Machine-learning estimates, not calculations

When Pd migration by the interstitial mechanism in AlN [P63mc] (wurtzite, charge +2) is calculated with ML-estimated HSE06, the diffusion barrier is 1.5 eV. When W migration by the vacancy mechanism in Al2O3 [R-3c] (corundum, on Al's site, paired with a vacancy of Al, charge 0) is calculated with surrogate HSE06, the migration barrier is 2.97 eV. We ran surrogate r2SCAN on Mn_i carrying total charge 0 in wurtzite GaN and found that its long-range migration barrier is 0.91 eV. When mobile interstitial Lu in charge state +1 in SiGe (ordered zinc-blende) is calculated with ML-predicted r2SCAN, the migration barrier is 1.82 eV.